| Formula | Symmetry | System | Functional | Result |
|---|---|---|---|---|
| CaZn2BeTe4 (calcium zinc beryllium telluride) | P1, No. 1 | at 300 K | ML-r²SCAN | isotopically pure lattice thermal conductivity 1.62 W/(m K) |
| lead arsenite | P21/c, No. 14 | at 300 K | ML-r²SCAN | isotopically pure lattice thermal conductivity 1.07 W/(m K) |
| Zn2VN3 (zinc vanadium nitride) | Cmce, No. 64 | - | ML-r²SCAN | mean lattice thermal conductivity with one isotope of each element at 300 K by the Boltzmann equation in r2SCAN 14.7 W/(m K) |
| sodium orthothiosilicate | P-421c, No. 114 | at 300 K | ML-r²SCAN | isotopically pure lattice thermal conductivity 1.10 W/(m K) |
| YAuS3 (yttrium gold sulfide) | P21/m, No. 11 | at 300 K | ML-r²SCAN | isotopically pure lattice thermal conductivity 5.4 W/(m K) |
| BiFeO18Sr6Y6 | R-3, No. 148 | at 300 K | ML-r²SCAN+U | isotopically pure lattice thermal conductivity 2.36 W/(m K) |
| strontium pyroantimonate | Fd-3m, No. 227 | at 300 K | ML-r²SCAN | isotopically pure lattice thermal conductivity 7.9 W/(m K) |
| Cs2SnTe3 (cesium tin telluride) | C2/m, No. 12 | - | ML-r²SCAN+rVV10 | mean lattice thermal conductivity with one isotope of each element at 300 K by the Boltzmann equation in r2SCAN 0.271 W/(m K) |
| Be4GeSiTe4 | R3m | temperature: 300 | ML-r²SCAN | mean lattice thermal conductivity with one isotope of each element at 300 K by the Boltzmann equation in r2SCAN 70 W/(m K) |
| Rb2PdS2 (rubidium palladium sulfide) | Immm, No. 71 | at 300 K | ML-r²SCAN+rVV10 | isotopically pure lattice thermal conductivity 3.4 W/(m K) |
| Br3HTl2 | C2/c, No. 15 | at 300 K | ML-r²SCAN+rVV10 | isotopically pure lattice thermal conductivity 0.35 W/(m K) |
| AlIn4LiSe17Y6 | P1, No. 1 | at 300 K | ML-r²SCAN+rVV10 | isotopically pure lattice thermal conductivity 0.79 W/(m K) |
| BaSm2MnO5 (barium samarium manganese oxide) | P4/mbm, No. 127 | at 300 K | ML-r²SCAN | isotopically pure lattice thermal conductivity 2.88 W/(m K) |
| Rb3NpPu2Se6 (rubidium neptunium plutonium selenide) | C2/m, No. 12 | at 300 K | ML-r²SCAN+rVV10 | isotopically pure lattice thermal conductivity 2.19 W/(m K) |
| Li2CeS3 (lithium cerium sulfide) | C2/m, No. 12 | at 300 K | ML-r²SCAN | isotopically pure lattice thermal conductivity 1.45 W/(m K) |
| LaPb2SSe4SnTl | R3m, No. 160 | - | ML-r²SCAN | mean lattice thermal conductivity with one isotope of each element at 300 K by the Boltzmann equation in r2SCAN 0.61 W/(m K) |
| C3Cl2In6 | Pbca, No. 61 | - | ML-r²SCAN | mean lattice thermal conductivity with one isotope of each element at 300 K by the Boltzmann equation in r2SCAN 1.06 W/(m K) |
| Ca2ZnWN4 (calcium zinc tungsten nitride) | I-42m, No. 121 | at 300 K | ML-r²SCAN | isotopically pure lattice thermal conductivity 8.1 W/(m K) |
| LiPr2NbO6 (lithium praseodymium niobium oxide) | C2/m, No. 12 | at 300 K | ML-r²SCAN | isotopically pure lattice thermal conductivity 3.15 W/(m K) |
| BrHoLi2O2 | P21/m, No. 11 | at 300 K | ML-r²SCAN+rVV10 | isotopically pure lattice thermal conductivity 4.1 W/(m K) |
| CsBaNbSe4 | R32 | temperature: 300 | ML-r²SCAN+rVV10 | mean lattice thermal conductivity with one isotope of each element at 300 K by the Boltzmann equation in r2SCAN 0.316 W/(m K) |
| CaNb3O8 | P21/c | - | ML-r²SCAN | mean lattice thermal conductivity with one isotope of each element at 300 K by the Boltzmann equation in r2SCAN 3.4 W/(m K) |
| Sr3GaP3 (strontium gallium phosphide) | Cmce, No. 64 | at 300 K | ML-r²SCAN+rVV10 | isotopically pure lattice thermal conductivity 2.54 W/(m K) |
| selenium disulfide | P-3m1, No. 164 | temperature: 300 | ML-r²SCAN+D4 | mean lattice thermal conductivity with one isotope of each element at 300 K by the Boltzmann equation in r2SCAN 3.9 W/(m K) |